# Values estimated by a neural network (not calculations)

Na6Ti2O7 (P2/c) was studied in ML-DFT (r2SCAN), where its electronic permittivity by r2SCAN equals 2.8.
Within ML-DFT (r2SCAN), cubic Ba2ZnSO6 (Fm-3m, #225) is found to have an electronic permittivity by r2SCAN of 4.1.
Within ML-r2SCAN and r2SCAN+rVV10, tetragonal Ag2MgGeS4 (I-4, #82) is found to have an electronic permittivity of 5.7.
monoclinic Sr2ZnSi2O7 (P21/c, #14) was studied in ML-DFT (r2SCAN), where its electronic permittivity equals 2.9.
monoclinic La2AlCrO6 (P21/c, #14) was studied in ML-DFT (r2SCAN), where its electronic permittivity equals 4.9.
Within ML-hybrid DFT (HSE06), monoclinic Nd2GaFeO6 (P21/c, #14) is found to have an electronic permittivity of 4.7.
monoclinic Ca6Al2ZnSiO12 (Cc, #9) was studied in ML-hybrid DFT (HSE06), where its electronic permittivity equals 3.0.
Within ML-hybrid DFT (HSE06), Rb2CeSnS4 (P2/m) is found to have an electronic permittivity of 6.3.
Within ML-hybrid DFT (HSE06), KNaCa2As2 (P-1) is found to have an electronic permittivity of 5.7.
Within ML-DFT (r2SCAN), hexagonal SrLaMnAlO6 (P63/mmc, #194) is found to have an electronic permittivity by r2SCAN of 5.1.
Within ML-hybrid DFT (HSE06), monoclinic Ba3V3HCl2O9 (C2/c, #15) is found to have an electronic permittivity of 3.4.
Within ML-DFT (r2SCAN), rhombohedral CdIn4Sb4Se (R3m, #160) is found to have an electronic permittivity by r2SCAN of 14.